Neural-network predictions for known or invented materials (not simulated directly):

When the AgTc–a-ZrO2 interface is calculated with ML-r2SCAN (remark: a learned potential made the glass), the work of adhesion Wad for rigid separation is 0.6 J/m^2.
When crystalline Ru3TaC4 on amorphous Al2O3 is calculated with ML-r2SCAN (remark: a learned potential made the glass), the work of adhesion Wad for rigid separation is 1.1 J/m^2.
When the TaZr–a-HfSiO4 interface is calculated with ML-r2SCAN (remark: a learned potential made the glass), the work of adhesion Wad for rigid separation is 2.6 J/m^2.
When the Cd3Ta–a-Al2O3 interface is calculated with ML-r2SCAN (remark: a learned potential made the glass), the work of adhesion Wad for rigid separation is 0.7 J/m^2.
When Hf3Ti on amorphous ZrO2 with 2 O/nm² between them is calculated with ML-r2SCAN (remark: a learned potential made the glass), the work of adhesion Wad for rigid separation is 4.4 J/m^2.
When the largely disordered Al3Ir–a-HfO2 interface is calculated with ML-r2SCAN (remark: a learned potential made the glass), the work of adhesion Wad for rigid separation is 2.6 J/m^2.
When the crystalline RhSi–a-ZrO2 interface, interfacial oxygen 4.5 nm⁻² is calculated with ML-r2SCAN (remark: a learned potential made the glass), the work of adhesion Wad for rigid separation is 3.4 J/m^2.
We ran ML-r2SCAN on SiBa on amorphous ZrO2 (remark: a learned potential made the glass) and found that its work of adhesion Wad for rigid separation is 2.1 J/m^2.
We ran ML-r2SCAN on the crystalline ReWC2–a-Al2O3 interface, interfacial oxygen 7 nm⁻² (remark: a learned potential made the glass) and found that its work of adhesion Wad for rigid separation is 1.7 J/m^2.
When the Nb3Zr–a-Al2O3 interface is calculated with ML-r2SCAN (remark: a learned potential made the glass), the work of adhesion Wad for rigid separation is 3.1 J/m^2.
We ran ML-r2SCAN on La3Hf on amorphous SiO2 (remark: a learned potential made the glass) and found that its work of adhesion Wad for rigid separation is 2.9 J/m^2.
We ran ML-r2SCAN on the NiIn–a-HfO2 interface (remark: a learned potential made the glass) and found that its work of adhesion Wad for rigid separation is 0.5 J/m^2.